{"compound": "Cl impurity in Mo at T = 900 K", "method": "ML-r2SCAN meta-GGA", "free energy of segregation to grain boundaries [eV]": -2.19}